Rough figures, taken from calculations and perturbed at random

When interstitial Na (Na_i) diffusion in zinc selenide (q = +1) is calculated with approximate r²SCAN, the migration barrier (in all three dimensions) is 1.38 eV.
When interstitial Na (Na_i) diffusion in 3C-silicon carbide (q = +1) is calculated with approximate r²SCAN, the migration barrier (in all three dimensions) is 1.71 eV.
We ran approximate r²SCAN on interstitial Be (Be_i) diffusion in silicon (q = +2) (remark: The lowest form's or the saddle's largest moves, in the smaller cell and then in HSE06, add up to over 0.8 Å, so HSE06's value is less sure) and found that its migration barrier (in all three dimensions) is 0.19 eV.
We ran approximate r²SCAN on interstitial S (S_i) diffusion in monoclinic zirconia (q = +2) and found that its migration barrier (within the (1 0 0) plane) is 2.36 eV.